Read every value below as a machine-learned estimate of what the stated method would give, not as a calculation or measurement. Some random noise has been added.

What does ML-DFT-HSE06 give for the pairing energy (energy cost of separating the pair) for neutral defects of boron substituting for hafnium next to an oxygen monovacancy in monoclinic HfO2 (P2_1/c)? 3.7 eV.
We report the ML-DFT-HSE06 binding energy (isolated defects minus complex) for neutral defects for Ni on Ge's site next to interstitial Mo in rutile GeO2 (P42/mnm) as about 5.6 eV.
ML-DFT-r2SCAN best-site segregation energy for C at a site normally held by Ge in the interfacial region of a-Ga2O3/Ge (001) (remark: an idealized interface; a learned potential made the glass): about -1.15 eV.
The value we adopt for the ML-DFT-r2SCAN interfacial work of separation of Co (0001) on Ta3N5 (011) (pseudobrookite type) with H at a dose of 1.1e15 cm^-2 between them (remark: not checked against measurements) is 1.0 J/m2.
The value we adopt for the ML-DFT-r2SCAN interface segregation energy (referenced to the dopant inside the semiconductor, negative if the best interface site attracts it) of one Ag atom in an interstitial position sitting between the Pt2Si film and the SiGe (001) surface (remark: an idealized interface) is -2.5 eV.
Q: What is the ML-DFT-HSE06 incremental binding energy (separate cluster and interstitial minus the combined complex, all neutral) for a vacancy decorated with three C on adjacent substitutional sites in α-Ge with one Ta atom in an interstitial position attached? A: 5.75 eV.
In the ML-DFT-r2SCAN description of one W atom in an interstitial position located at the Si (111)/Nb6C5 boundary (remark: an idealized interface), the segregation energy (final minus initial energy as the dopant leaves the semiconductor interior for the best interface site) is -3.0 eV.
Method: ML-DFT-r2SCAN; property: dopant segregation energy (best interface site relative to the semiconductor interior, negative if the interface is preferred); structure: a single S interstitial at the boundary between Si (110) and a film of TaB (remark: an idealized interface); value: -1.61 eV.
System: Zn (0001) in contact with TiSi2 (001) (C49 structure) across an interface containing 2.8 atoms of Cl per square nanometre (remark: this method has passed no lab check, and failed one on pairs that react); functional: ML-r²SCAN+rVV10; relaxed interfacial work of separation: 0.99 J/m2.
We consider an adsorbed B atom as a nearest neighbour of Sr occupying one Te site in MoTe2 monolayer, for which the ML-DFT-HSE06 binding energy (drop in energy from two distant neutral defects to one neutral pair) is -0.2 eV.
Estimated relaxed work of separation (cost per unit area of detaching the film, with the impurity on the more favourable face) for a film of In (101) on HfSi (111) (FeB type) with 1/2 ML of H at the interface (remark: this method has passed no lab check, and failed one on pairs that react) (ML-r²SCAN+rVV10): 1.2 J/m2.
What does ML-DFT-HSE06 give for the interstitial trapping energy (energy before capture minus energy after, neutral charge states throughout) of the complex formed when an extra Pt atom between lattice sites joins a vacant site bordered by one Mg in substitutional positions in diamond-cubic Ge (Fd-3m)? about 3.0 eV.
[ML-DFT-HSE06] The binding energy of the complex for neutral defects (positive if bound) for an interstitial Zr atom neighboring a Li substitutional on Ge (Zr(i)–Li(Ge)) in zinc-blende Si0.5Ge0.5 (ordered arrangement of the alloy atoms) is 2.65 eV.
Density functional theory with ML-DFT-HSE06 puts the attachment energy (one extra neutral interstitial joining a neutral cluster, positive if bound) for the defect in diamond-cubic Ge made by adding the Cl_i defect to the vacancy-dopant cluster BeV at 3.2 eV.
The entry for the W_Ga–v_N center in gallium nitride GaN records the ML-DFT-HSE06 binding energy (positive if they attract) (between neutral defects) as 0.3 eV.
Next is one H atom in an interstitial position at an interface site in the Sb/Si (111) stack (remark: an idealized interface), where ML-DFT-r2SCAN puts the solute segregation energy (energy with the dopant at its preferred interface site less that with it in the semiconductor) at about -0.9 eV.
